{"compound": "(Ce,Pr)O_x-inserted amorphous SiO2/HfO2 (inserted cations: 75% Ce, 25% Pr)", "method": "ML-r2SCAN meta-GGA", "remark": "a learned potential made the glass; this method failed a lab check; the HfO2 is largely crystalline", "V_t shift [V]": -0.500}
{"compound": "melt-quenched amorphous Si0.64Al0.19Zr0.17Ox", "method": "ML-r²SCAN+rVV10", "remark": "a learned potential made the glass", "Young's modulus [GPa]": 75}
{"compound": "nickel scandium aluminum sulfide NiScAlS4", "space_group": "Imma", "method": "ML-r²SCAN+rVV10", "remark": "without LO-TO splitting", "highest Γ-point phonon frequency [cm^-1]": 438}
{"compound": "C14H10", "space_group": "P21", "method": "ML-r²SCAN+rVV10", "electron effective mass [m_0]": 3.6}
{"compound": "Tl(0001) on BaSO4(100) (baryte structure)", "method": "ML-r²SCAN+rVV10", "remark": "this method failed a lab check", "ideal work of separation [J/m^2]": 0.30}
{"compound": "Mg (10-10) contact to 1L-PdSe2", "method": "ML-r²SCAN+rVV10 with HSE06 band edges", "remark": "this method failed a lab check", "Φ_Bn [eV]": 0.84}
{"compound": "francium potassium silver arsenide FrK2Ag3As2", "space_group": "R-3m", "method": "ML-r²SCAN+rVV10", "effective mass of a hole (m*_h) [m_0]": 0.73}
{"compound": "aluminum oxyfluoride", "space_group": "Aem2", "method": "ML-r2SCAN meta-GGA", "shear modulus of elasticity [GPa]": 68}
{"compound": "melt-quenched amorphous As–Sb–Se–S (39 at.% As, 16 at.% Sb, 5 at.% Se and 40 at.% S)", "method": "an ML model of a learned potential", "mass density (ρ) [g cm⁻³]": 3.84}
{"compound": "Ag (100)/NdSb (100) junction", "method": "ML-r²SCAN+rVV10", "remark": "this method failed a lab check", "ideal work of separation [J/m^2]": 1.39}
{"compound": "β-AlGaO3/β-Al0.75In0.5Ga0.75O3 interface, pseudomorphic on β-Al0.5In0.5GaO3(−201)", "method": "an ML model of a dielectric-dependent hybrid + SOC", "remark": "this method failed a lab check", "valence band lineup (first layer measured from the second layer) [eV]": -0.31}
{"compound": "manganese cobalt germanide MnCo6Ge6", "space_group": "Cm", "method": "ML-r2SCAN meta-GGA", "E_form [eV per atom]": -0.06}